Surrogate-model predictions (not first-principles results)

[ML-HSE06] Sr3LaScN4 in P21/c: E_f = -0.99 eV per atom
[ML-r²SCAN+rVV10 with HSE06 band edges] SrMg2As2 in P-3m1, Na atom occupying a Mg lattice site (Na_Mg) (remark: further charges may be stable): (+/0) CTL above the VBM = 0.01 eV
[ML-r²SCAN with hybrid band edges] amorphous Si0.8Al0.2O1.38N0.35 on GaSb (remark: a learned potential made the glass; this method failed a lab check): conduction band offset (barrier for electrons) = 3.48 eV
[ML-r²SCAN] FeAgAuSn2 in P4/nmm: E_f = 0.07 eV per atom
[ML-r²SCAN] VPO5 in P-1, (01-1) surface, from the bulk band edges: E_vac − E_VBM = 8.90 eV
[ML-r²SCAN+rVV10] Tl15Co2Rh3O15(1 0 -4) surface in P21/m: γ_surf = 0.46 J/m^2
[ML-r²SCAN] non-crystalline Zr–Ti–Ni–Si (29 at.% Zr, 27 at.% Ti, 22 at.% Ni and 22 at.% Si) (remark: a learned potential made the glass; the modulus is about 15% above a fully relaxed glass's): elastic modulus = 124 GPa
[ML-r²SCAN+rVV10] Mg0.44Al0.34B0.22Ox glass (remark: a learned potential made the glass): elastic modulus = 112 GPa
[ML-r²SCAN+rVV10] HfVO4F in P4/n: E_f = -3.24 eV per atom
[ML-r²SCAN+rVV10] LiAgPbBr4 in Imma: predicted band gap Eg = 3.05 eV
[ML-HSE06 with spin–orbit coupling] InGaAs (50% In)–In0.5Ga0.5As0.625Sb0.375 heterointerface, coherently strained to (001)-oriented AlAs (remark: this method failed a lab check): conduction band offset of In0.5Ga0.5As0.625Sb0.375 with respect to In0.5Ga0.5As = 0.18 eV
[ML-r²SCAN] crystalline IrNi/a-HfO2 gate stack, interfacial oxygen 4.5 nm⁻² (remark: a learned potential made the glass; this method failed a lab check): effective work function = 5.45 eV
[ML-r²SCAN] Cs2Rb2SnPtF12 in C2/m, at 300 K: lattice thermal conductivity without isotope scattering = 0.51 W/m-K
[ML-r²SCAN] OsZr on amorphous HfO2 with 2 O/nm² between them (remark: a learned potential made the glass): rigid work of separation = 3.80 J/m^2
[ML-PBEsol] ordered In1.5Ga0.5Te in P63/mmc: room-temperature resistivity = 45.2 μΩ·cm
[ML-r²SCAN+rVV10] orthorhombic RuB2(001)/rhombohedral LiNbO3(11-20) interface (remark: this method failed a lab check): work of separation per unit area = 1.71 J/m^2
[ML-r²SCAN+rVV10] C19H14N2(1 1 1) surface in P-1: E_vac − E_VBM = 5.16 eV
[ML-r²SCAN with HSE06 band edges] Sr7Hf(BO3)6 in R-3, Si on B's site (remark: further charges may be stable): (0/-) CTL above the VBM = 4.50 eV
[ML-r²SCAN+rVV10 on a learned potential's paths] SnAsSe3 in R3m, Se migration by the interstitial mechanism, path: the easiest: diffusion barrier = 0.42 eV
[ML-HSE06] TmWO4Br(0 0 1) surface in P212121, from the bulk band edges (remark: 4f levels left out): E_vac − E_VBM = 8.57 eV
[ML-r²SCAN+rVV10 with HSE06 band edges] Pm-3m BaMoO3(100) on C2/m Sc2Si2O7(010) (remark: this method failed a lab check): n-type barrier height = 2.09 eV
[ML-r²SCAN] Al3Cu/a-ZrO2 gate stack, interfacial oxygen 2 nm⁻² (remark: a learned potential made the glass; this method failed a lab check): effective work function = 3.59 eV
[ML-r²SCAN] Co3Fe2BeGe3 in P63/mcm, (11-20) surface: electron work function = 4.67 eV
[ML-r²SCAN] InGaAs2(001) contacted by Ru: interfacial energy = 1.24 J/m^2